Surrogate-model predictions

## HfO2 (hafnia) (Pca21), (Be_Hf–Sc_Hf) defect complex
ML-HSE results
remark: shallow levels aren't counted
transition level ε(-3/-1) measured from the VBM: 1.83 eV